cubic LiCl(100)/rhombohedral AgInO2(11-20) by ML-r2SCAN+rVV10 (remark: this method failed a lab check) → ideal work of separation 0.63 J/m^2
KPb4O4Cl(110) slab (space group P4/n, no. 85), from the bulk band edges by ML-HSE06 → VBM depth below vacuum 5.07 eV
amorphous Ba83W17 oxide by ML-r2SCAN with HSE06's shift (remark: a learned potential made the glass; this method failed a lab check) → estimated Tauc-plot optical bandgap 4.03 eV
cubic Rh(100)/cubic RbGeI3(110) by ML-r2SCAN+rVV10 with HSE06 band edges (remark: this method failed a lab check) → n-SBH 0.84 eV